Surrogate-model predictions

hexagonal Co(10-10)/TiAlN2(001) [rock salt (100)] by ML-predicted r2SCAN+rVV10 -> W_sep 3.1 J m-2
TaSi2(0001)/RbTbSe2(10-11) by ML-predicted r2SCAN+rVV10 (remark: this method failed a lab check: work of separation) -> W_sep 0.8 J m-2
fcc Co(100)/Ge2Sb2Te5(0001) by ML-predicted r2SCAN+rVV10 (remark: this method failed a lab check: work of separation) -> W_sep 1.7 J m-2
PtSi(100)/CuBSe2(101) by ML-predicted r2SCAN+rVV10 (remark: this method failed a lab check: work of separation) -> W_sep 1.6 J m-2
Lu2Sn2O7(110)/ZnSe(110) by ML-predicted r2SCAN+rVV10 -> W_sep 0.6 J m-2
Pm-3m CoGa(111) on Fm-3m SrF2(111) by ML-predicted r2SCAN+rVV10 (remark: this method failed a lab check: work of separation) -> W_sep 1 J m-2
SrPd5(10-10)/Ta(110) by ML-predicted r2SCAN+rVV10 -> W_sep 4.7 J m-2
Pd3S(001)/Na3OCl(100) by ML-predicted r2SCAN+rVV10 (remark: this method failed a lab check: work of separation) -> W_sep 1.5 J m-2
cubic C(111)/BeS(110) by ML-predicted r2SCAN+rVV10 -> W_sep 1.8 J m-2
LaTe(100)/NdSb(100) by ML-predicted r2SCAN+rVV10 -> W_sep 1.3 J m-2
Pnnm CuSe2(010) on Ama2 Sr2SnS4(100) by ML-predicted r2SCAN+rVV10 (remark: this method failed a lab check: work of separation) -> W_sep 0.4 J m-2
SrPd2(110)/Ta2Se3(10-1) by ML-predicted r2SCAN+rVV10 -> W_sep 1.4 J m-2
LaGa2(0001)/hexagonal C(0001) by ML-predicted r2SCAN+rVV10 -> W_sep 1.4 J m-2
Ta(110) on TaC(001) (rock salt structure) by ML-predicted r2SCAN+rVV10 (remark: this method has passed no lab check, and failed one on pairs that react) -> W_sep 4 J m-2
R-3m LiRhO2(10-14) on R-3m RbDyS2(0001) by ML-predicted r2SCAN+rVV10 -> W_sep 0.3 J m-2
P63/mmc Zr2InN(0001) on P63mc CdSe(10-10) by ML-predicted r2SCAN+rVV10 (remark: this method failed a lab check: work of separation) -> W_sep 2.1 J m-2